compound	space group	functional	result
Rh3FeCr2Cs6O12	Pmma	ML-r2SCAN+rVV10	volume 18.0 Å3/atom
film of PtAl(100) on Ni2In3(0001)	-	ML-r2SCAN+rVV10	contact potential difference Φ(PtAl) − Φ(Ni2In3) 0.24 eV
Sn2CuSc9S6	P-3m1	ML-DFT-r2SCAN	product of resistivity and electron mean free path along the most favourable axis 18.7 ×10⁻¹⁶ Ω m²
CdBa14TeSe7S7	P42mc	ML-r2SCAN+rVV10	elastic tensor component C13 26 GPa